Estimates for ideal, clean interfaces

{"formula": "P63/mmc Tm(0001) on F-43m NiMnSb(111)", "xc": "ML-predicted r2SCAN+rVV10", "work of separation [J/m²]": 2.82}